At the ML-DFT (r2SCAN) level, B$_{6}$In$_{3}$Ni$_{2}$Rh$_{28}$Y$_{9}$ (#194) shows a plasma frequency ω$_{p}$ of 2.50 eV.

According to ML-HSE06 + SOC, GaAs$_{0.625}$Sb$_{0.375}$/MgS$_{0.5625}$Se$_{0.1875}$Te$_{0.25}$, coherently strained to (110)-oriented Ge (remark: this method failed a lab check) has a VBO (GaAs$_{0.625}$Sb$_{0.375}$ − MgS$_{0.5625}$Se$_{0.1875}$Te$_{0.25}$) of 1.74 eV.

According to ML-DFT (r2SCAN), Ag$_{3}$Ga$_{15}$Ru$_{2}$Sc$_{19}$ (#164) has a shear elastic modulus of 46.1 GPa.

According to ML-DFT (r2SCAN), AlAs$_{2}$Cs$_{2}$Li (#115) has a bulk elastic modulus of 23.3 GPa.

At the ML-r²SCAN+rVV10 level, ML InSe contacted by AuAl$_{2}$ (111) shows an energy per unit area to separate the interface into unrelaxed slabs of 0.50 J/m^2.

At the ML-r²SCAN+rVV10 level, amorphous Si–Y–O–N (27.8 at.% Si, 10.8 at.% Y, 40.5 at.% O and 20.9 at.% N) (remark: a learned potential made the glass) shows a ΔE$_{form}$ of -2.53 eV atom⁻¹.

According to ML-DFT (r2SCAN), At$_{4}$CoMn (#122) has a static k value of 8.6.

According to ML-r²SCAN+rVV10, the Mg (0001)–TiO2-ended cubic perovskite-structured SrTiO$_{3}$ (001) interface (remark: this method failed a lab check) has a work of separation (WoS) of 1.32 J/m^2.

According to ML-HSE06 on a learned potential's paths, Ag vacancy diffusion in AgKSe (#62) (ion charge: 1, path: the easiest) has a barrier height for migration of 0.39 eV.

According to ML-DFT (r2SCAN), Ag3Sb on Si(111) has an interfacial energy per unit area (γ$_{int}$) of 0.56 J/m^2.

According to ML-r²SCAN+U, FeI$_{2}$LaO$_{4}$ (#62) has an electron effective mass m* of 7.1 mₑ.

According to ML-RPBE, CuV (210) (#221) has a RPBE-calculated oxygen adsorption energy ΔE_O* of -1.88 eV.